Formula & Symmetry & Case & Functional & Remark & Result \\
\hline
SrLaCsSe3 & Cmcm & - & ML-r2SCAN+rVV10 & without LO-TO splitting & highest optical phonon frequency at Γ 179 cm-1 \\
AgCuCdSiTe$_4$ & I$\bar{4}$, #82 & samarium atom occupying a silver lattice site & ML-r2SCAN+rVV10 with HSE06 band edges & further charges may be stable; 4f levels left out & (1+/0) CTL above the VBM 0.84 eV \\
Ga2CO & P-4m2 & at 300 K & ML-r2SCAN & - & isotopically pure κ_ph 36 W/mK \\
Cu3Mo2Ir & Cmmm & - & ML-r2SCAN & - & estimated energy gap 0.00 eV \\
VPd4Al (1 0 2) & P4/mmm & - & ML-r2SCAN & - & adsorption energy of CO calculated with the r²SCAN functional -1.74 eV \\
HgCdTe2 & Pmn21 & Dy on Cd's site & ML-r2SCAN+rVV10 with HSE06 band edges & further charges may be stable; 4f levels left out & (1+/0) CTL above the VBM 0.67 eV \\
amorphous Ge50As12Te18P20 & - & - & ML-r2SCAN with HSE06's shift & a learned potential made the glass; this method failed a lab check & estimated optical gap E_opt from Tauc extrapolation 0.36 eV \\
K6SrNiP4O16 & C2/c & - & ML-r2SCAN & - & effective mass of electrons 20.7 mₑ \\
AlN (10-10) on SrSb2O6 (11-20) & - & - & ML-r2SCAN+rVV10 & this method failed a lab check & work of separation 2.68 J/m² \\
Np & Im-3m & dilute Cr impurity & ML-r2SCAN & - & solution enthalpy referenced to the pure solute element 0.57 eV \\
CaBiCuSe3 (0 0 1) & P21/m & from the bulk band edges & ML-HSE06 & - & valence band maximum below the vacuum level 5.33 eV \\
BaZr0.5Sn0.5O3/SrZr0.5Sn0.5O3 heterojunction, strained to PrScO3 (001) & - & - & an ML model of a dielectric-dependent hybrid with spin–orbit coupling & this method failed a lab check & CBM of SrZr0.5Sn0.5O3 relative to BaZr0.5Sn0.5O3 0.03 eV \\
1L ZrSe2 contacted by Ir (111) & - & - & ML-r2SCAN+rVV10 with HSE06 band edges & this method failed a lab check & n-SBH 0.47 eV \\
LaInO3/SrZrO3 on Ba0.5Pb0.5HfO3(001) & - & - & an ML model of a dielectric-dependent hybrid with spin–orbit coupling & this method failed a lab check & CBM of SrZrO3 relative to LaInO3 0.49 eV \\
Mg14Cd2Cu3Hg6Pd6 & P4/m & - & ML-r2SCAN & - & plasma energy 6.12 eV \\
Cs3CdSn5Br15 & C2/m & - & ML-r2SCAN & - & bulk modulus K 12.6 GPa \\
YGa2P & P4/mmm & - & ML-r2SCAN+rVV10 & - & ΔH_f -0.72 eV per atom \\
Sr2ZnIn2 & C2/m & neutral missing strontium atom (VSr), Sr-rich & ML-r2SCAN & - & formation energy 2.27 eV \\
crystalline Tc3Ti/amorphous Al2O3 stack & - & - & ML-r2SCAN & a learned potential made the glass; this method failed a lab check & effective work function (EWF) 4.38 eV \\
NaI (100)/WO2 (0001) [P63/mmc] heterointerface & - & - & ML-r2SCAN+rVV10 with HSE06 band edges & - & VBM of NaI relative to WO2 -0.31 eV \\
Cr2NiRh & P4/mmm & - & ML-r2SCAN & - & ΔH_f -0.05 eV per atom \\
SbTeSe & P-1 & - & ML-r2SCAN & - & G-modulus 9.0 GPa \\
1L GeSe contacted by Co (10-10) & - & - & ML-r2SCAN+rVV10 with HSE06 band edges & this method failed a lab check & n-SBH 0.82 eV \\
NaSrBO3 (0 1 0) & P21/c & from the bulk band edges & ML-HSE06 & - & valence band maximum below the vacuum level 5.54 eV \\